Estimates for ideal, clean interfaces

Q: What does ML-predicted r2SCAN+rVV10 give for CuInSe₂ (103) (I-42d)/MgMoN₂ (10-10) (P6₃/mmc)?
A: The work of separation is 1.48 J m⁻².

Task: estimate the ML-predicted r2SCAN+rVV10 result for P6/mmm BaAg5(0001) on Im-3m Li(100).
Answer: work of separation 1.59 J m⁻²

Task: estimate the ML-predicted r2SCAN+rVV10 result for NbB₂ (11-20) (P6/mmm)/Cu (110) (Fm-3m).
Answer: work of separation 3.44 J m⁻²

Q: What does ML-predicted r2SCAN+rVV10 give for MoTe₂ (001) (P2₁/m)/Cu₂GeTe₃ (121) (Imm2)?
A: The work of separation is 0.24 J m⁻².